Machine-learning estimates, not calculations

TiN(001) on V2O5(001) (shcherbinaite structure) was studied in ML-predicted r²SCAN+rVV10 (remark: this method failed a lab check: a work of adhesion's change between two substrates), where its ideal work of separation equals 1.27 J m-2.